# Output of a DFT surrogate for known or invented materials (not calculations)

When ThCaP2S8 (P4_2/mbc) (at 300 K) is calculated with ML-r²SCAN+rVV10, the κph is 1.64 W/(m K).
We ran ML-r²SCAN+U on Zn6La10O21 (Ima2) (at 300 K) and found that its percentage share of four-phonon interactions in the scattering of heat-conducting phonons is 14.2.
When AcMnInS3 (Pnma) is calculated with ML-r2SCAN, the longitudinal wave velocity is 3.63 km s⁻¹.
We ran ML-r2SCAN on NiIn8Ta3 (R3m) and found that its maximum plasma frequency is 3.06 eV.
When Ga4In3NbSc3Ca6 (P4/mmm) is calculated with ML-r2SCAN, the reflectivity at 550 nm is 53.9 %.
When RbYTeO3Cl2 (P-1) is calculated with ML-r²SCAN + spin-orbit coupling, the spin-splitting energy ΔE (CB) is 0.0 meV.
When a native Mo interstitial in MoN2 (R3m) is calculated with ML-r²SCAN+rVV10 with HSE06 band edges (remark: further charges may be stable), the (0/+) thermodynamic transition level below the conduction band edge is 0.32 eV.
We ran ML-r²SCAN+rVV10 on Y4TeAsRh (Pnma) and found that its density is 6.14 g/cm³.